formula, space group, method, remark, predicted E_gap with SO coupling [eV]
Cs2CoCl5, #44, ML-r2SCAN+U+rVV10, -, 1.1
SbGeSe3, #148, ML-HSE06+D3, -, 0.5
Sr2UZn4CdS12, #15, ML-r2SCAN+rVV10, -, 0.6
SrCaLa4Er2Te11, #9, ML-r2SCAN+rVV10, 4f levels left out, 1.2